compound  symmetry  case  method  remark  result
Gd2Cu2As3O(001)  P4/nmm  -  ML-r²SCAN  -  surface energy σ 1.00 J/m2
NiMoTeO6  P21212  -  ML-r2SCAN+U+rVV10, with HSE06's ε∞  -  ε(0) 14.1
Ge(111) with a LaZn4 overlayer  -  -  ML-r2SCAN with HSE06 band edges  this method failed a lab check  Schottky barrier height for electrons 0.47 eV
lanthanum manganese silicide LaMnSi3  I4mm  (110) slab  ML-RPBE  -  ΔE_O (RPBE) -1.33 eV
pyrite-type platinum diarsenide  -  Zr incorporated on the As sublattice (ZrAs)  ML-r2SCAN with HSE06 band edges  further charges may be stable  (0/-) level relative to the valence band maximum 0.15 eV
TlCa6Y6Ga17O6S36  P1  -  ML-HSE06  -  predicted bandgap energy 2.75 eV
monolayer arsenene/Re(10-10) interface  -  -  ML-r2SCAN+rVV10  -  work per unit area to rigidly separate the interface 3.56 J/m2
Y2Ir2Zn  Immm  -  ML-r²SCAN  -  K0 129 GPa
calcium tin chloride CaSnCl6  R-3  -  ML-HSE06  -  predicted bandgap energy 4.21 eV
SiGe(110) with a Sc5Si3 overlayer  -  -  ML-r2SCAN with HSE06 band edges  this method failed a lab check  Schottky barrier height for electrons 0.48 eV
La7Zn21InPd8  P3  (01-12) surface  ML-RPBE  -  ΔE_C (RPBE) 2.76 eV
Ce-Au-Al compound CeAuAl3  I4mm  -  ML-r²SCAN  -  plasma frequency ωp 3.04 eV
RuAl(110)/B-type pentoxide-type Ta2O5(100) interface  -  -  ML-r2SCAN+rVV10 with HSE06 band edges  -  Schottky barrier height for electrons 1.03 eV
Sb3Sc on amorphous ZrO2  -  -  ML-r²SCAN  a learned potential made the glass  unrelaxed Wad 1.75 J/m2
Ibam SiS2(110) on P4/nmm LaOF(001)  -  -  ML-r2SCAN+rVV10 with HSE06 band edges  -  hole barrier from SiS2 into LaOF -0.36 eV
titanium fluoride TiF5  C2/c  -  ML-r2SCAN+U+rVV10  -  K0 18.9 GPa